Predictions of a model fitted to DFT for materials that may not exist:

Compound  Space group  System  Method  Remark  Result
junction between In0.125Al0.6875Ga0.1875N and InxAl1−xN (x = 0.0625) (substrate: Al0.1875Ga0.8125N(10−10))  -  -  ML-HSE06 + SOC  this method failed a lab check  valence band discontinuity ΔE_v (positive if higher in In0.125Al0.6875Ga0.1875N) 0.26 eV
ZrV3GaIr2Au6(112) surface  Cmcm, #63  -  ML-RPBE  -  RPBE adsorption energy of Cl -1.51 eV
MgGeN2 (magnesium germanium nitride)  I-42d, #122  Mg_i diffusion, ion charge: 2, path: the easiest  ML-HSE06 on a learned potential's paths  -  migration energy ΔE_m 1.03 eV
TbU2NbCr2B12  Cmmm, #65  -  ML-r2SCAN meta-GGA  -  K_0 221 GPa
Ba2CaB6O12  R32, #155  -  ML-r²SCAN and HSE06  -  ε_s 6.8
Ni(111) on ZrC(001) (rock salt structure)  -  -  ML-r²SCAN+rVV10  this method failed a lab check  work of separation W_sep 3.15 J m⁻²
YVO4 (yttrium orthovanadate)  P2_1/c, #14  O self-interstitial  ML-r²SCAN with HSE06 band edges  further charges may be stable  (+/0) charge transition level above the VBM 1.35 eV
Pt(111)/K-terminated KMgF3(001) interface  -  -  ML-r²SCAN+rVV10  this method failed a lab check  work of separation W_sep 0.40 J m⁻²
a-Mg-B-Ca-O (cation ratio Mg:B:Ca = 44:39:17)  -  -  ML-r²SCAN with HSE06's shift  a learned potential made the glass; this method failed a lab check  predicted Tauc band gap 5.89 eV
Pd3Cu6Ge  Cm, #8  -  ML-HSE06 hybrid DFT  -  predicted bandgap energy 0.00 eV
TiPt3 on Si(001), with segregated Se  -  -  ML-r²SCAN with HSE06 band edges  this method failed a lab check  n-type SBH 0.44 eV
α-chromium  -  single rhodium impurity atom  ML-r2SCAN meta-GGA  -  solution energy referenced to the solute's elemental chemical potential 0.19 eV
Y2InSn3  Cmmm, #65  -  ML-r²SCAN+rVV10  -  formation energy per atom -0.63 eV atom⁻¹
K2ZnSiTe4  I-42m  (110) surface  ML-r2SCAN meta-GGA  -  IP 3.28 eV
C28H28CoN2O12  P-1, #2  -  ML-r²SCAN+rVV10  -  CBM effective mass 7.1 m₀
GaAs0.8125Sb0.1875/Zn0.5Cd0.5Se on AlP(001)  -  -  ML-HSE06 + SOC  this method failed a lab check  conduction band discontinuity ΔE_c (positive if higher in Zn0.5Cd0.5Se) -0.41 eV
hafnium-tungsten-arsenic amorphous alloy (60 at.% Hf, 24 at.% W and 16 at.% As)  -  -  ML-r²SCAN with HSE06's shift  a learned potential made the glass; this method failed a lab check  predicted Tauc band gap 2.75 eV
CaAgP(0001)/WSe2(0001) interface  -  -  ML-r²SCAN+rVV10 with HSE06 band edges  -  valence band discontinuity ΔE_v (positive if higher in CaAgP) 1.49 eV
a-Si-Y-O (cation ratio Si:Y = 55:45)  -  -  ML-r2SCAN meta-GGA  a learned potential made the glass  formation energy per atom -3.33 eV atom⁻¹
Co2MnSe4  Fd-3m, #227  -  ML-r²SCAN and HSE06  -  ε_s 12.6
amorphous Ta39Ba31Hf30 oxide  -  -  ML-r²SCAN+rVV10  a learned potential made the glass  volumetric mass density 7.35 g/cc
junction between PbHfO3 and LaGaO3 (substrate: BaSnO3(001))  -  -  an ML model of a dielectric-dependent hybrid + SOC  this method failed a lab check  valence band discontinuity ΔE_v (positive if higher in PbHfO3) 0.69 eV
PtGa(210) surface  P2_13, #198  -  ML-r2SCAN meta-GGA  -  surface formation energy 1.35 J m⁻²
film of crystalline Ti3MgN4 on amorphous Al2O3  -  -  ML-r2SCAN meta-GGA  a learned potential made the glass  unrelaxed W_sep 1.20 J m⁻²